formula	method	remark	result
amorphous S₀.₇₅Sn₀.₂₅	ML-r2SCAN+D3	a learned potential made the glass	estimated bandgap without tail states 1.6 eV
amorphous Al₀.₄₈Y₀.₃₂Si₀.₁₅Ti₀.₀₅O₁.₆	ML-HSE	a learned potential made the glass	estimated gap with tail states 4.8 eV
amorphous Al₀.₆₄Si₀.₂₅La₀.₁₁O₁.₆₂₅	ML-HSE	a learned potential made the glass	estimated gap with tail states 5.5 eV
amorphous Si₀.₅₇La₀.₄₃O₁.₇₈₅	ML-HSE	a learned potential made the glass	estimated gap with tail states 5.8 eV
amorphous Si₀.₆₃Al₀.₂₇Y₀.₁OxNy (N/(N+O) = 0.4)	ML-HSE	a learned potential made the glass	estimated gap with tail states 4.4 eV
amorphous Al₀.₈₂Si₀.₁₈O₁.₅₉	ML-r²SCAN	a learned potential made the glass	estimated gap with tail states 4.3 eV
amorphous Si₀.₅₇La₀.₃₅Y₀.₀₈O₁.₇₈₅	ML-r²SCAN	a learned potential made the glass	estimated gap with tail states 4.6 eV
amorphous Si₀.₆Sc₀.₃₁Y₀.₀₉O₁.₈	ML-r²SCAN	a learned potential made the glass	estimated gap with tail states 4.4 eV